Estimates for ideal, clean interfaces

Crystal & Theory & Remark & Result \\
\hline
Fd-3m LiGa(111) on Pm-3m ZrRh3(110) & ML-predicted r²SCAN+rVV10 & - & work of separation (WoS) 3.31 J m⁻² \\
TiSe (10$\bar{1}$0)/TiW (110) [bcc (110)] junction & ML-predicted r²SCAN+rVV10 & - & work of separation (WoS) 2.61 J m⁻² \\
NiSi (001)/TbAs (100) junction & ML-predicted r²SCAN+rVV10 & - & work of separation (WoS) 1.61 J m⁻² \\
Cr$_{5}$B$_{3}$ (112)/Sb$_{2}$Te$_{3}$ (0001) junction & ML-predicted r²SCAN+rVV10 & this method failed a lab check: work of separation & work of separation (WoS) 2.75 J m⁻² \\
La(001) on Ga-ended Ti2GaC(0001) (211 MAX structure) & ML-predicted r²SCAN+rVV10 & this method has passed no lab check, and failed one on pairs that react & interfacial cleavage energy 2.42 J m⁻² \\
Cmcm ZrGe2(010) on Pa-3 PtP2(100) & ML-predicted r²SCAN+rVV10 & this method failed a lab check: work of separation & work of separation (WoS) 2.54 J m⁻² \\
CoB (110)/SrTiO$_{3}$ (100) junction & ML-predicted r²SCAN+rVV10 & this method failed a lab check: work of separation & work of separation (WoS) 1.85 J m⁻² \\
YSe (100)/ZnSe (110) junction & ML-predicted r²SCAN+rVV10 & this method failed a lab check: work of separation & work of separation (WoS) 0.59 J m⁻² \\
P42/mnm MoO2(100) on Pm-3m TiRu(110) & ML-predicted r²SCAN+rVV10 & - & work of separation (WoS) 3.08 J m⁻² \\
R-3m RbHoSe2(11-20) on R-3m KYS2(0001) & ML-predicted r²SCAN+rVV10 & - & work of separation (WoS) 0.33 J m⁻² \\
RuAl (110) deposited on B-terminated CuAl2-structured W$_{2}$B (001) & ML-predicted r²SCAN+rVV10 & this method has passed no lab check, and failed one on pairs that react & interfacial cleavage energy 4.36 J m⁻² \\
Zn (0001)/PbCl$_{2}$ (101) junction & ML-predicted r²SCAN+rVV10 & this method failed a lab check: work of separation & work of separation (WoS) 0.39 J m⁻² \\